Properties predicted by machine learning for materials that may not exist.

compound & space group & method & remark & result \\
\hline
Sr8Ag2P & C2/m, #12 & ML-r2SCAN+rVV10 & - & predicted electronic band gap 0.00 eV \\
SrHf0.5Ge0.5O3/PbZrO3 on SrHf0.5Sn0.5O3(001) & - & an ML model of a dielectric-dependent hybrid with spin–orbit coupling & this method failed a lab check & valence band lineup (SrHf0.5Ge0.5O3 measured from PbZrO3) -1.26 eV \\
interface of β-In0.5Ga1.5O3 with β-AlGaO3 on a (010) β-Al0.75In0.5Ga0.75O3 substrate & - & an ML model of a dielectric-dependent hybrid with spin–orbit coupling & this method failed a lab check & valence band lineup (β-In0.5Ga1.5O3 measured from β-AlGaO3) 0.00 eV \\
NiCu3O4 & Pm-3n, #223 & ML-r2SCAN & - & mh 1.79 m_e \\